# Approximate values from a learned model

[ML-r²SCAN] hexagonal BaTiSn (P63/mmc, no. 194): rms Fermi velocity = 2.4 ×10⁵ m/s
[ML-r²SCAN] rhombohedral ZrMnNi3W31 (R-3m, no. 166): elastic constant (C11) = 492 GPa
[ML-r²SCAN] orthorhombic BaRu2SnAs (Fmmm, no. 69): plasmonic quality −ε1/ε2 at 633 nm = 0.0
[ML-r²SCAN] orthorhombic Gd2C2O7 (Pnma, no. 62): vibrational free energy (1000 K) = -166 meV/atom
[ML-r²SCAN] Ca2Pd3Ga2 (C2/m): width of hyperbolic range = 0.00 eV
[ML-r²SCAN] monoclinic copper antimony disulphide (CuSbS2) (Cc, no. 9): net magnetic moment = 0.00 μB/atom
[ML-r²SCAN] CaMo2O7 (Pa-3): estimated least direct gap = 4.4 eV
[ML-r²SCAN] tetragonal PbPdAs2O7 (I-4m2, no. 119): estimated band gap with spin-orbit coupling = 1.1 eV
[ML-HSE06] trigonal BiSrIO6 (P312, no. 149): estimated least direct gap with spin-orbit coupling = 3.5 eV
[ML-r2SCAN+rVV10] K2TlInBr4 (P2/m): electron density of states mass = 0.6 m_e
[ML-r2SCAN+rVV10 shifted to the HSE06 gap] trigonal CsTh2P3 (P-3m1, no. 164): direct absorption at 589 nm = 15 per μm
[ML-r2SCAN with HSE06 band edges] Si(111)–Mg2Er interface (remark: this method failed a lab check; 4f levels left out): hole barrier = 0.9 eV
[ML-r²SCAN] tetragonal NbAu3Zn2 (P4/mmm, no. 123): mean interband ε2 from 800 to 2500 nm = 38
[ML-r²SCAN] orthorhombic Zr3Cu4Si3Ag2Sb12 (Immm, no. 71): volume = 23 Å³/atom
[ML-r²SCAN] monoclinic Ba5Sn4 (C2/m, no. 12): states at the Fermi level = 0.19 per eV per atom
[ML-r2SCAN+rVV10 with HSE06 band edges] NbN(10-12) [P-6m2] on top of ScN(100) [Fm-3m] (remark: this method failed a lab check): hole barrier = 1.0 eV